Surrogate-model predictions

- P4/mmm MnGa(001) on Fd-3m LuRh2(111): ML-r2SCAN+rVV10 work of separation 4.13 J/m²
- Im-3m Na(100) on Pm-3m VTc(100): ML-r2SCAN+rVV10 work of separation 1.35 J/m²